Estimates for ideal, clean interfaces

{"compound": "Al(100) deposited on Sr₂ZnN₂(001)", "method": "surrogate r2SCAN+rVV10", "remark": "this method failed a lab check: work of separation", "interfacial work of separation [J m⁻²]": 1.66}
{"compound": "RbSmO₂(10-11) deposited on P(010)", "method": "surrogate r2SCAN+rVV10", "interfacial work of separation [J m⁻²]": 0.33}
{"compound": "SrCaSn(100) deposited on La₂O₂S(0001)", "method": "surrogate r2SCAN+rVV10", "interfacial work of separation [J m⁻²]": 0.66}
{"compound": "I4/mcm Mo2B(001) on P21/c Ca3WO6(010)", "method": "surrogate r2SCAN+rVV10", "remark": "this method failed a lab check: work of separation", "interfacial work of separation [J m⁻²]": 2.09}
{"compound": "P63/mmc Ru(0001) on P4/mbm Hf3Si2(110)", "method": "surrogate r2SCAN+rVV10", "interfacial work of separation [J m⁻²]": 5.27}
{"compound": "MnGa(001) deposited on Al₅C₃N(0001)", "method": "surrogate r2SCAN+rVV10", "remark": "this method failed a lab check: work of separation", "interfacial work of separation [J m⁻²]": 2.05}
{"compound": "NiS(11-20) deposited on Hf₃Te₂(001)", "method": "surrogate r2SCAN+rVV10", "interfacial work of separation [J m⁻²]": 0.46}
{"compound": "Na(110) deposited on Nb₄O₅(100)", "method": "surrogate r2SCAN+rVV10", "interfacial work of separation [J m⁻²]": 1.35}
{"compound": "SnO₂(110) deposited on AgScSe₂(10-10)", "method": "surrogate r2SCAN+rVV10", "interfacial work of separation [J m⁻²]": 1.73}
{"compound": "W₂C(101) deposited on CuRhO₂(10-14)", "method": "surrogate r2SCAN+rVV10", "remark": "this method failed a lab check: work of separation", "interfacial work of separation [J m⁻²]": 4.14}
{"compound": "SrRuO₃(010) deposited on HfMo₂(110)", "method": "surrogate r2SCAN+rVV10", "interfacial work of separation [J m⁻²]": 4.66}
{"compound": "TiIr₃(100) deposited on CaHCl(001)", "method": "surrogate r2SCAN+rVV10", "remark": "this method failed a lab check: work of separation", "interfacial work of separation [J m⁻²]": 0.89}